Machine-learning estimates, not calculations

formula & symmetry & system & theory & remark & result \\
\hline
Cu2O & Pn-3m & N migration by the interstitial mechanism, cuprite, charge -1 & ML-r2SCAN meta-GGA & - & migration barrier 0.95 eV \\
wurtzite AlN & P6$_{3}$mc & cadmium-on-aluminum substitution complexed with a nitrogen self-interstitial & ML-predicted HSE06 hybrid DFT & - & association energy for Fermi level in the middle of the gap (energy released on pairing) 0.23 eV \\
monoclinic HfO2 & P21/c & Fe on Hf's site next to interstitial Cr & estimated HSE06 hybrid DFT & - & association energy for Fe$_\text{Hf}^{2-}$ + Cr$_\text{i}^{1-}$ → (Fe$_\text{Hf}$–Cr$_\text{i}$)$^{3-}$ (energy released on pairing) 0.24 eV \\
C & Fd-3m & interstitial Cu next to interstitial O & ML-HSE06 hybrid DFT & - & association energy for Fermi level at the conduction band minimum (energy released on pairing) 1.27 eV \\
alpha-quartz SiO$_{2}$ & - & silver-on-silicon substitution complexed with an aluminum-on-silicon substitution & ML-predicted HSE06 hybrid DFT & - & association energy for Ag$_\text{Si}^{0}$ + Al$_\text{Si}^{1-}$ → (Ag$_\text{Si}$–Al$_\text{Si}$)$^{1-}$ (energy released on pairing) 0.89 eV \\
baddeleyite (ZrO$_{2}$) & - & silver-on-zirconium substitution complexed with a magnesium-on-zirconium substitution & estimated HSE06 hybrid DFT & shallow levels aren't counted & transition level ε(0/1-) measured from the VBM 0.89 eV \\
rutile TiO$_{2}$ & - & F$_\text{i}$ migration, 1+ charge state & estimated r2SCAN meta-GGA & - & migration barrier 1.55 eV \\
zinc-blende ZnS & - & Co$_\text{i}$ migration, neutral charge state & estimated HSE06 hybrid DFT & - & migration barrier 0.44 eV \\
3C-SiC & - & vacancy-assisted diffusion of substitutional fluorine on silicon sites, 1- charge state & ML-predicted HSE06 hybrid DFT & - & migration barrier 5.53 eV \\
diamond-cubic Ge & - & substitutional tellurium atom complexed with a fluorine interstitial defect & estimated HSE06 hybrid DFT & - & association energy for Fermi level at the valence band maximum (energy released on pairing) 0.55 eV \\
ordered zinc-blende InGaAs$_{2}$ & - & W$_\text{i}$ migration, 3+ charge state & ML-HSE06 hybrid DFT & - & migration barrier 1.35 eV \\
cubic ZnSe & - & calcium-on-zinc substitution complexed with a phosphorus-on-zinc substitution & ML-predicted HSE06 hybrid DFT & shallow levels aren't counted & transition level ε(1+/1-) measured from the VBM 1.78 eV \\
corundum (Al$_{2}$O$_{3}$) & - & germanium-on-aluminum substitution complexed with a cobalt interstitial defect & ML-predicted HSE06 hybrid DFT & shallow levels aren't counted & transition level ε(3+/2+) measured from the VBM 2.73 eV \\
2H-WS$_{2}$ & - & nitrogen-on-sulfur substitution complexed with a lithium interstitial defect & ML-estimated HSE06 hybrid DFT & - & association energy for N$_\text{S}^{1-}$ + Li$_\text{i}^{1+}$ → (N$_\text{S}$–Li$_\text{i}$)$^{0}$ (energy released on pairing) 0.92 eV \\
beta-Ga$_{2}$O$_{3}$ & C2/m & beryllium-on-gallium substitution complexed with a sodium-on-gallium substitution & surrogate HSE06 hybrid DFT & shallow levels aren't counted & transition level ε(1-/2-) measured from the VBM 1.89 eV \\
InGaZnO$_{4}$ & P2/m & calcium-on-zinc substitution complexed with a phosphorus-on-oxygen substitution, an ordered alloy & ML-estimated HSE06 hybrid DFT & shallow levels aren't counted & transition level ε(5+/3+) measured from the VBM 1.07 eV \\